Within ML-r²SCAN, MgGe4 [P4/nbm] is found to have an interband ε2 (0.75 eV) of 18.4. SrMgTe2 [Ibam] was studied in ML-r2SCAN+rVV10, where its bulk over shear modulus equals 2.27. Within ML-r2SCAN+U, LiCrMo2O5 [No. 216] is found to have a magnetisation of 0.001 T. Within ML-r2SCAN+rVV10, a-Cu0.64N0.08H0.28 (density 2.498 g/cm³) (remark: a learned potential made the glass; the potential biases the coordination) is found to have a mean coordination of 6.5. Within ML-r²SCAN, Ca2YTaO6 [No. 87] is found to have a total infrared intensity of 11375 km/mol. Within ML-r2SCAN+U shifted to the HSE06 gap, V3S7 [No. 4] is found to have a direct absorption at 589 nm of 21.6 per μm. Fm-3m LaP(100) on F-43m CdS(100) was studied in ML-r2SCAN+rVV10, where its shortest distance across equals 2.57 Å. Ti2SbTe2 [No. 166] was studied in ML-r2SCAN+rVV10, where its elastic constant (C44) equals 15.9 GPa.